Compound & Space group & Case & Functional & Result \\
\hline
Sc$_3$Zr$_4$In intermetallic & P$\bar{6}$m2, no. 187 & (0001) facet & ML-RPBE & ΔE_CO* (RPBE) -2.89 eV \\
Mn3FeNi12N3O & P-6m2 & (11-20) surface & ML-RPBE & ΔE_CO* (RPBE) -1.63 eV \\
phoenicochroite (basic lead chromate) & - & (201) facet & an ML model of the study of adsorption in HSE06 (starting from r2SCAN's structures) & adsorption energy E$_{ads}$ of H at the HSE06 level -0.45 eV \\
YAsPt$_5$Sn(112) slab & P4/mmm, no. 123 & - & ML-RPBE & E$_{ad}$ of H using RPBE -0.46 eV \\
strontium iridium arsenide SrIr$_2$As$_2$ & P4/nmm, no. 129 & (101) facet & an ML model of the study of adsorption in HSE06 (starting from r2SCAN's structures) & adsorption energy E$_{ads}$ of H at the HSE06 level -0.63 eV \\
ZnPd2 & C2/m & (001) surface & ML-r2SCAN meta-GGA & E$_{ads}$(F) from r2SCAN 0.11 eV \\
barium platinum sulfide Ba$_4$PtS$_3$ & Cmcm, no. 63 & (130) facet & ML-RPBE & E$_{ad}$ of N using RPBE 0.95 eV \\
MnFeGe2 & P21 & (100) surface & ML-RPBE & ΔE_NH$_2$* (RPBE) 0.04 eV \\
nickel molybdenum arsenide Ni$_5$MoAs$_4$ & Cmcm, no. 63 & (010) facet & ML-RPBE & ΔE_OH* (RPBE) 0.37 eV \\
lithium cobalt nitride LiCoN & Pmma, no. 51 & (001) facet & ML-RPBE & E$_{ad}$ of H using RPBE -0.02 eV \\
Mg$_6$As$_3$P(111) slab & Ia$\bar{3}$, no. 206 & - & an ML model of the study of adsorption in HSE06 (starting from r2SCAN's structures) & NH$_3$ adsorption energy (HSE06) -0.78 eV \\
molybdenum indium antimonide Mo$_5$In$_2$Sb & I4/mmm, no. 139 & (114) facet & ML-r2SCAN meta-GGA & E$_{ads}$(H) from r2SCAN -0.96 eV \\
copper tungstate(001) slab & C2/c, no. 15 & - & an ML model of the study of adsorption in HSE06+D4 (starting from r2SCAN's structures) & adsorption energy E$_{ads}$ of OH calculated using HSE06 with the D4 dispersion correction 2.11 eV \\
Mg4Ni2GeO8 & I4/mmm & (001) surface & ML-RPBE & ΔE_CO* (RPBE) -0.36 eV \\
LaCu$_2$Al$_2$ intermetallic & I4/mmm, no. 139 & (112) facet & ML-RPBE & E$_{ad}$ of N using RPBE -1.10 eV \\
Bi2Po & P21/m & (100) surface & ML-RPBE & E$_{ad}$ of H using RPBE 0.72 eV \\
Ta$_6$W$_3$S$_7$O$_{14}$(10$\bar{1}$) slab & P2$_1$/c, no. 14 & - & ML-RPBE & E$_{ad}$ of N using RPBE 0.39 eV \\
titanium telluride Ti$_5$Te$_4$ & I4/m, no. 87 & (110) facet & an ML model of the study of adsorption in HSE06 (starting from r2SCAN's structures) & adsorption energy E$_{ads}$ of H at the HSE06 level -0.50 eV \\
indium bismuth palladium selenide InBi$_4$PdSe$_7$ & P$\bar{6}$2m, no. 189 & (11$\bar{2}$1) facet & ML-RPBE & E$_{ad}$ of N using RPBE 1.55 eV \\
Ba$_3$La$_5$Zn$_2$Cu$_{12}$Pt$_3$(120) slab & Pmmm, no. 47 & - & an ML model of the study of adsorption in HSE06 (starting from r2SCAN's structures) & HCOO adsorption energy (HSE06) -3.17 eV \\
platinum selenide Pt$_5$Se$_4$ & P2$_1$/c, no. 14 & (10$\bar{2}$) facet & ML-RPBE & E$_{ad}$ of N using RPBE 1.77 eV \\
copper calcium selenide CuCa$_2$Se$_4$ & R$\bar{3}$m, no. 166 & (10$\bar{1}$10) facet & ML-RPBE & E$_{ad}$ of O using RPBE 1.23 eV \\
cobalt monocarbide(010) slab & Cmcm, no. 63 & - & an ML model of the study of adsorption in HSE06 (starting from r2SCAN's structures) & adsorption energy E$_{ads}$ of H at the HSE06 level -0.32 eV \\
titanium zirconium nitride TiZr$_5$N$_6$ & C2/m, no. 12 & (131) facet & an ML model of the study of adsorption in HSE06 (starting from r2SCAN+rVV10's structures) & adsorption energy E$_{ads}$ of S at the HSE06 level -1.54 eV \\
calcium rhodium silicide CaRhSi & P4/nmm, no. 129 & (110) facet & an ML model of the study of adsorption in HSE06+D4 (starting from r2SCAN's structures) & adsorption energy E$_{ads}$ of OH calculated using HSE06 with the D4 dispersion correction -1.89 eV \\
Dion–Jacobson CsBiNb₂O₇ & - & (001) face & an ML model of the study of adsorption in HSE06 (starting from r2SCAN's structures) & adsorption energy E$_{ads}$ of F at the HSE06 level 1.67 eV \\
technetium mononitride(111) slab & P4/mbm, no. 127 & - & ML-RPBE & E$_{ad}$ of N using RPBE -0.32 eV \\
LiMn$_2$Pd$_3$ intermetallic & P4/nmm, no. 129 & (113) facet & ML-RPBE & ΔE_CH$_3$* (RPBE) 0.79 eV \\
Ca$_4$Zn$_3$Ga$_2$Sn$_3$Ir$_4$(001) slab & P$\bar{4}$m2, no. 115 & - & ML-RPBE & E$_{ad}$ of O using RPBE -0.61 eV \\
iron(III) tellurite(031) slab & Pnma, no. 62 & - & ML-RPBE & E$_{ad}$ of O using RPBE 2.97 eV \\
Al$_4$GaTe$_4$Se$_2$S$_2$(110) slab & Pm, no. 6 & - & an ML model of the study of adsorption in HSE06 (starting from r2SCAN+rVV10's structures) & adsorption energy E$_{ads}$ of O at the HSE06 level 0.53 eV \\
Rh2Al3 & P63/mmc & (0001) surface & ML-RPBE & E$_{ad}$ of H using RPBE -0.27 eV \\